Estimated by a model fitted to DFT

Compound; Method; Remark; Work of separation per unit area [J m-2]
YCuS2 (100) [Pnma] with an In (110) [I4/mmm] overlayer; ML-estimated r2SCAN+rVV10; this method failed a lab check: work of separation; 0.57